BaMg2P2(0001)/BaNiO3(10-10) heterojunction by ML-r2SCAN+rVV10 with HSE06 band edges -> valence offset (film less substrate) 2.48 eV
WS2(0001)/Sr2Sn(100) heterojunction by ML-r2SCAN+rVV10 with HSE06 band edges -> valence offset (film less substrate) -1.19 eV
Fm-3m Cs2PtCl6(111) on I41/a SrMoO4(001) by ML-r2SCAN+rVV10 with HSE06 band edges -> valence offset (film less substrate) 0.34 eV
Fm-3m LiI(110) on F-43m SiC(110) by ML-r2SCAN+rVV10 with HSE06 band edges -> valence offset (film less substrate) -0.61 eV
CdGeAs2(110)/Tl2PtCl6(100) heterojunction, fit 3 by ML-r2SCAN+rVV10 with HSE06 band edges -> valence offset (film less substrate) 2.04 eV
CaZrO3(010)/Ba2ZnSb2(110) heterojunction by ML-r2SCAN+rVV10 with HSE06 band edges -> valence offset (film less substrate) -4.17 eV
P21/c Ba3As14(001) on P-4m2 HgCdTe2(100) [zincblende (110)] by ML-r2SCAN+rVV10 with HSE06 band edges -> valence offset (film less substrate) -0.63 eV
Fdd2 Ag2O3(010) on Pm-3m BaSnO3(100) by ML-r2SCAN+rVV10 with HSE06 band edges -> valence offset (film less substrate) -0.06 eV
NaCl(100)/tetragonal GeO2(100) heterojunction, fit 2 by ML-r2SCAN+rVV10 with HSE06 band edges -> valence offset (film less substrate) 1.57 eV
CaF2(111)/InGaAs2(100) [zincblende (110)] heterojunction by ML-r2SCAN+rVV10 with HSE06 band edges -> valence offset (film less substrate) -5.65 eV
SiC2N4(100)/SrNb2O6(101) heterojunction by ML-r2SCAN+rVV10 with HSE06 band edges -> valence offset (film less substrate) 1.03 eV
F-43m ZnS(110) on P63/m Si3N4(11-20) by ML-r2SCAN+rVV10 with HSE06 band edges -> valence offset (film less substrate) 0.67 eV
TeO2(110)/BaAgP(0001) heterojunction by ML-r2SCAN+rVV10 with HSE06 band edges -> valence offset (film less substrate) -2.73 eV
ZnTe(111)B/Ge(110) heterojunction, fit 2 by ML-r2SCAN+rVV10 with HSE06 band edges -> valence offset (film less substrate) -0.85 eV
InN(0001)A/RbTmO2(0001) heterojunction, fit 2 by ML-r2SCAN+rVV10 with HSE06 band edges (remark: 4f levels left out) -> valence offset (film less substrate) -0.58 eV
K2SiF6(111)/GaP(110) heterojunction by ML-r2SCAN+rVV10 with HSE06 band edges -> valence offset (film less substrate) -4.21 eV
C2/m SrBi2O4(100) on Fm-3m CaO(100) by ML-r2SCAN+rVV10 with HSE06 band edges -> valence offset (film less substrate) -0.03 eV
Rb3AuO(100)/AlSb(100) heterojunction by ML-r2SCAN+rVV10 with HSE06 band edges -> valence offset (film less substrate) -0.34 eV
RbLaO2(0001)/MgCN2(01-12) heterojunction by ML-r2SCAN+rVV10 with HSE06 band edges -> valence offset (film less substrate) 3.67 eV
Fm-3m CaO(100) on P4mm BaTiO3(100) by ML-r2SCAN+rVV10 with HSE06 band edges -> valence offset (film less substrate) 0.16 eV
BaTe3(001)/Rb2HgO2(101) heterojunction by ML-r2SCAN+rVV10 with HSE06 band edges -> valence offset (film less substrate) -0.63 eV
MgGeN2(100)/CaO(100) heterojunction by ML-r2SCAN+rVV10 with HSE06 band edges -> valence offset (film less substrate) 0.95 eV
R-3c Ga2O3(0001) on Fm-3m KBr(100) by ML-r2SCAN+rVV10 with HSE06 band edges -> valence offset (film less substrate) -0.24 eV
Pnma TlAgTe(001) on Cmce KO(111) by ML-r2SCAN+rVV10 with HSE06 band edges -> valence offset (film less substrate) 0.48 eV
Bi2Se3(0001)/LaSF(101) heterojunction, fit 2 by ML-r2SCAN+rVV10 with HSE06 band edges -> valence offset (film less substrate) 0.46 eV
R-3m B6P(10-11) on Fd-3m Ge(111) by ML-r2SCAN+rVV10 with HSE06 band edges -> valence offset (film less substrate) -1.80 eV
Ibam Ba2ZnAs2(010) on Fm-3m CeO2(111) by ML-r2SCAN+rVV10 with HSE06 band edges -> valence offset (film less substrate) 2.61 eV
HfPdSn(100)/La2Zr2O7(110) heterojunction by ML-r2SCAN+rVV10 with HSE06 band edges -> valence offset (film less substrate) 3.56 eV
KBr(100)/CeO2(111) heterojunction by ML-r2SCAN+rVV10 with HSE06 band edges -> valence offset (film less substrate) 0.20 eV
MgO(100)/Ba4Ta2O9(0001) heterojunction by ML-r2SCAN+rVV10 with HSE06 band edges -> valence offset (film less substrate) -1.80 eV
P-4m2 AlInAs2(100) [zincblende (110)] on P42/mbc SeO2(100) by ML-r2SCAN+rVV10 with HSE06 band edges -> valence offset (film less substrate) 2.91 eV
P-3m1 CaMg2N2(0001) on P31c Si3N4(10-10) by ML-r2SCAN+rVV10 with HSE06 band edges -> valence offset (film less substrate) 1.10 eV